The following values are all machine-learning estimates of the named functional's results, rather than calculations or measurements. Some random noise has been added.

The ML-HSE06 functional places the pair stabilization energy (energy saved by combining two neutral defects into a neutral complex) for zinc-blende GaSb with an interstitial O atom sitting right next to Cu at an interstitial site at 0.8 eV.
Property: neutral complex binding energy; system: α-quartz SiO2 with the N-on-O substitution sitting right next to a single Br atom replacing O; ML-HSE06 value: 4.7 eV.
As for wurtzite ZnO with the Se_O substitutional defect sitting right next to Be at a site normally held by Zn, the association energy (energy released on pairing, with all species neutral) with ML-HSE06 comes out at about 0.6 eV.
The predicted pairwise binding energy for the Sb_Si substitutional defect with one Nb atom in place of a host Si atom as its nearest neighbour in Si3N4 (remark: all defects neutral), using ML-HSE06, is 0.8 eV.
Here the neutral-pair binding energy (positive when the pair is more stable than its separate neutral parts) for one N atom in an interstitial position and B occupying one N site in adjacent positions in the orthorhombic Si2N2O lattice is given by ML-HSE06 as about 4.4 eV.
Within ML-HSE06, the neutral-pair binding energy (positive when the pair is more stable than its separate neutral parts) for diamond with a single Mo atom replacing C sitting right next to the B_C substitutional defect comes to 1.7 eV.
Result for a pair of adjacent defects in InGaAs2 comprising the S-on-As substitution and Ta at a site normally held by Ga, ML-HSE06 level, pair dissociation energy (energy needed to split the neutral pair into isolated neutral defects): about 0.25 eV.
Property: binding energy; system: the Zr-on-Mo substitution in the first coordination shell of a single Mg atom replacing Mo in MoS2 (P63/mmc) (remark: all defects neutral); ML-HSE06 value: 0.7 eV.
Within ML-HSE06, the binding energy (cost of moving the two defects far apart, all species neutral) for a complex of an interstitial Au atom and a single Br atom replacing O at nearest-neighbour separation in α-Al2O3 comes to 3.4 eV.
ML-HSE06 puts the binding energy (separated minus paired, all defects neutral) for HfSiO4 containing a single Au atom replacing Hf and one Zr atom in place of a host Si atom as nearest neighbours at 0.7 eV.
With exchange and correlation described by ML-HSE06, the defect binding energy (pair and separate parts all uncharged, positive means bound) for a complex of Nb at an interstitial site and N on the As sublattice at nearest-neighbour separation in GaAs (F-43m) is about 1.1 eV.
According to ML-HSE06, the pair stabilization energy (energy saved by combining two neutral defects into a neutral complex) for the Be-on-Y substitution in the first coordination shell of an extra Ru atom between lattice sites in bixbyite Y2O3 equals 5.58 eV.
Property: pair binding energy; system: an extra O atom between lattice sites with Sb occupying one As site as its nearest neighbour in In0.5Ga0.5As, with In and Ga in alternate (001) planes (the real alloy is mostly random) (remark: all defects neutral); ML-HSE06 value: 0.0 eV.
The ML-HSE06 value of the binding energy (separated minus paired, all defects neutral) for interstitial Co and a single Zn atom replacing La side by side in LaAlO3 (R-3c) is 5.2 eV.
The short answer is that the ML-HSE06 defect-pair binding energy (all species neutral, positive for attraction) for the defect formed when a vacancy left by a missing Ga atom captures a single Ru interstitial in GaSb is about 2.6 eV.
We report the ML-HSE06 neutral complex binding energy for Y at a site normally held by Ca and Sb occupying one Ca site on neighbouring sites in CaF2 as about 0.7 eV.
